| Crystal | Space group | System | Functional | Result |
|---|---|---|---|---|
| MgV2O4 | I41/a | - | ML-r2SCAN+U | hole mass 6.6 m_e |
| orthorhombic Mg<sub>9</sub>ZrCo<sub>3</sub>W<sub>2</sub>O<sub>20</sub> | Cmmm, orthorhombic | - | ML-r2SCAN | hole mass 11.1 m_e |
| H8S14BrCl | C2/c | - | ML-r2SCAN+rVV10 | hole mass 4.2 m_e |
| monoclinic BaCaNp<sub>2</sub>O<sub>8</sub> | P2/c, monoclinic | - | ML-r2SCAN | hole mass 19.7 m_e |
| SrGa2Te4 | Fddd | - | ML-r2SCAN | hole mass 0.56 m_e |
| CaCd2Se3 | P63/mmc | carriers: holes | ML-HSE06 with spin-orbit coupling where it matters, averaged at 300 K, over all directions | mean hole mass in HSE06 0.70 mₑ |
| monoclinic Li<sub>6</sub>Ti<sub>2</sub>MnSeI<sub>3</sub>Cl<sub>8</sub> | Pc, monoclinic | - | ML-r2SCAN+U+rVV10 | hole mass 5.3 m_e |
| monoclinic Mg<sub>2</sub>Ti<sub>5</sub>N<sub>8</sub> | Cc, monoclinic | - | ML-r2SCAN, averaged at 300 K, over all directions | mean hole mass 0.85 mₑ |
| orthorhombic AgInSSe | I2<sub>1</sub>2<sub>1</sub>2<sub>1</sub>, orthorhombic | - | ML-r2SCAN+rVV10 | hole mass 0.77 m_e |
| monoclinic Ca<sub>2</sub>NiTaO<sub>6</sub> | P2<sub>1</sub>/c, monoclinic | - | ML-r2SCAN+U | hole mass 1.26 m_e |
| Na3YSc2S6 | C2/m | - | ML-r2SCAN | hole mass 0.85 m_e |
| monoclinic C<sub>6</sub>H<sub>8</sub>Cl<sub>4</sub>N<sub>4</sub>Pd | P2<sub>1</sub>/c, monoclinic | - | ML-r2SCAN+rVV10 | hole mass 6.9 m_e |
| triclinic CrNb<sub>3</sub>Sb<sub>2</sub>(PO<sub>4</sub>)<sub>6</sub> | P1, triclinic | - | ML-r2SCAN+U | hole mass 14.9 m_e |
| C14H10Cl2Fe2O4Si | P-1 | - | ML-r2SCAN+rVV10 | hole mass 37 m_e |
| tetragonal CdAl<sub>2</sub>Se<sub>4</sub> | I-4, tetragonal | - | ML-r2SCAN+rVV10 | hole mass 1.59 m_e |
| Mg2FeCoMo4O16 | P21/c | - | ML-r2SCAN | hole mass 37 m_e |
| orthorhombic Ra<sub>4</sub>Sr<sub>6</sub>In<sub>3</sub>Si<sub>2</sub>Ni<sub>3</sub>S<sub>23</sub> | Ima2, orthorhombic | - | ML-r2SCAN | hole mass 6.6 m_e |
| RbTlSc2S4 | P-6m2 | - | ML-r2SCAN | hole mass 0.70 m_e |
| Li2CoScF7 | Imma | - | ML-r2SCAN+U | hole mass 24.9 m_e |
| triclinic Cs<sub>2</sub>LiPS<sub>4</sub> | P-1, triclinic | - | ML-r2SCAN+rVV10 | hole mass 3.06 m_e |
| trigonal NaBH<sub>4</sub> | P3<sub>1</sub>, trigonal | - | ML-r2SCAN | hole mass 5.2 m_e |
| monoclinic Rb<sub>2</sub>CeBrCl<sub>5</sub> | Cc, monoclinic | - | ML-r2SCAN+rVV10 | hole mass 4.8 m_e |
| orthorhombic CoHSbO<sub>3</sub>·2H<sub>2</sub>O | P2<sub>1</sub>2<sub>1</sub>2<sub>1</sub>, orthorhombic | - | ML-r2SCAN | hole mass 12.9 m_e |
| orthorhombic SrB<sub>4</sub>S<sub>7</sub> | Pmn2<sub>1</sub>, orthorhombic | - | ML-r2SCAN | hole mass 1.69 m_e |